Estimated by a model fitted to DFT

ML-estimated HSE06 gives Hf at a site normally held by Al directly beside the Cr_i defect in wurtzite AlN a binding energy with pair and constituents neutral of 1.29 eV. surrogate HSE06 gives Be on Zr's site next to W on Hf's site in Hf0.5Zr0.5O2 in hafnia's polar orthorhombic form, with Hf and Zr in alternate (001) planes an equilibrium binding energy at the host's own trapped hole's level of 0.24 eV.